Provenance: each value below was estimated by a machine-learned model emulating the named method, and none was calculated or measured. Some random noise has been added.

In the case of the Tl(0001)/MoSi2(101) (molybdenum disilicide structure) interface with 1.2e15 atoms/cm² of fluorine (remark: this method has passed no lab check, and failed one on pairs that react), the relaxed work of separation (cost per unit area of detaching the film, with the impurity on the more favourable face) from estimated r²SCAN+rVV10 is about 0.8 J/m2.
In this work, the work of separation for the interface between Sn(100) and ZnWO4(010) (wolframite structure) containing oxygen at a coverage of 1.10 ML (remark: this method failed a lab check: a work of adhesion's change between two substrates) at the estimated r²SCAN+rVV10 level is 0.2 J/m2.
The estimated r2SCAN meta-GGA data give the relaxed separation energy per unit area for a film of Sb(0001) on WO2(111) (tugarinovite structure) with oxygen at 1.71 monolayer coverage at the interface (remark: not checked against measurements) as about 0.1 J/m2.
Density functional theory with estimated r2SCAN meta-GGA puts the impurity-modified work of separation for the Bi(0001)/BaO-terminated BaTiO3(001) (cubic perovskite structure) stack with boron at a coverage of 2.50 ML between the layers (remark: not checked against measurements) at 0.3 J/m2.
For reference, the estimated r²SCAN+rVV10 relaxed work of separation (cost per unit area of detaching the film, with the impurity on the more favourable face) for an overlayer of Al(001) on Ga2O3(010) (β-gallia structure) with boron at a coverage of 0.67 ML at the buried interface (remark: this method failed a lab check: a work of adhesion's change between two substrates) is 2.20 J/m2.
